Estimates, from a fitted model

For each compound: ML-estimated melting point [K]; ML-estimated thermal conductivity κ [W/m·K]; ML-estimated linear thermal expansion coefficient [10⁻⁶/K]; ML-estimated Young's modulus [GPa]
HoS0.994Te0.006: 2541 30.6 12.5 125
SmRh5: 2022 25.4 8.6 206
Ag2W5O13: 1606 4.40 6.4 178
Hg3SbBr3: 508 0.304 32.5 19.4
LiSeGeN: 1129 6.7 9.9 86
VCl5: 319 1.28 31.0 14.9
Na2B2Se5: 649 1.47 24.4 20.1
F6OZn4: 1299 3.26 12.4 102